Note: every value here is a machine-learned estimate of the named method's result; none was calculated or measured. Some random noise has been added.

The predicted pair binding energy (energy cost of separating the pair) for neutral defects for H_Ge-Te_Ge in Ge (germanium), using ML-predicted HSE06, is 2.17 eV.
Here the binding energy (positive if they attract) (between neutral defects) for Co on Si's site next to Cu on Si's site in zinc-blende SiGe (F-43m, an ordered alloy) is given by ML-predicted HSE06 as 0.4 eV.
Note that the ML-predicted HSE06 stepwise interstitial binding energy for α-Ge containing a single Ti interstitial attached to the vacancy-centred Ga3V cluster (remark: all defects neutral) is about 2.5 eV.
The table lists the ML-predicted HSE06 binding energy (positive if they attract) (between neutral defects) for the N(Si)–Alᵢ pair in zinc-blende Si₀.₅Ge₀.₅ (atomically ordered alloy) as 3.3 eV.
The entry for the (Hᵢ + Ruᵢ) complex in zincblende Si₀.₅Ge₀.₅ (ordered arrangement of the alloy atoms) records the ML-predicted HSE06 association energy (neutral defects, isolated defects minus complex) as 1.3 eV.
At the ML-predicted HSE06 level, the pair binding energy (positive means attraction) for neutral pair from neutral constituents for the Ru–Pd complex (Ru$_{\mathrm{Si}}$–Pd$_{\mathrm{i}}$) in zinc blende GeSi (F-43m, alloy in an ordered configuration) is about 1.4 eV.
ML-predicted HSE06 puts the Eb (neutral pair from neutral constituents, > 0 is attractive) for a Co(Ge)-Ptᵢ pair in α-Ge at 1.56 eV.
For a system consisting of the defect in Si made by adding interstitial Mo to a vacancy whose nearest neighbours include three S, the ML-predicted HSE06 capture energy (drop in energy on adding one neutral interstitial to the neutral cluster) is 1.6 eV.
Density functional theory with ML-predicted HSE06 puts the trapping energy (energy released when the neutral cluster binds one more neutral interstitial) for the defect in Ge made by adding an interstitial Ni atom to the vacancy-centred Te2V cluster at 1.93 eV.
What does ML-predicted HSE06 give for the attachment energy (one extra neutral interstitial joining a neutral cluster, positive if bound) of a single Cr interstitial bound to a vacancy whose nearest neighbours include three Sb in diamond-cubic Ge (Fd-3m)? about 2.0 eV.
We consider diamond cubic Si (Fd-3m) containing a single Zr interstitial attached to a monovacancy with three In substituted in its first shell (remark: all defects neutral), for which the ML-predicted HSE06 binding energy of the added interstitial is 1.4 eV.
Modelling the B–Sn complex (B_Ge–Sn_Ge) in zinc blende Si0.5Ge0.5 (ordered alloy) with ML-predicted HSE06, one finds that the binding energy of the complex (neutral defects, energy cost of separating the pair) is about 0.2 eV.
Modelling an interstitial Ta atom held at a vacancy whose nearest neighbours include three Zn in Ge with ML-predicted HSE06, one finds that the interstitial binding energy (relative to the existing neutral cluster and a distant neutral interstitial, positive if bound) is 2.3 eV.
Evaluating the binding energy E$_{b}$ for neutral defects (positive = bound) for an interstitial silver atom next to chromium incorporated on the silicon sublattice in zinc blende Si$_{0.5}$Ge$_{0.5}$ (F$\bar{4}$3m, ordered alloy) with ML-predicted HSE06 gives about 3.0 eV.
The interstitial trapping energy (energy before capture minus energy after, neutral charge states throughout) obtained with ML-predicted HSE06 for the Cl interstitial bound to a vacant site bordered by two Se in substitutional positions in diamond cubic Si (Fd-3m) is 3.87 eV.
In the ML-predicted HSE06 description of the complex formed by substitutional antimony and a sulfur interstitial defect in diamond cubic silicon, the Eb (positive if bound) for neutral pair from neutral constituents is 0.57 eV.
ML-predicted HSE06 puts the binding energy (positive if they attract) (between neutral defects) for a substitutional Sn impurity next to a substitutional As impurity in diamond cubic Si at 0.37 eV.
The ML-predicted HSE06 value of the binding energy of the complex (> 0 is attractive) for neutral pair from neutral constituents for the (N$_{i}$–W$_{i}$) defect complex in Ge is 2.5 eV.
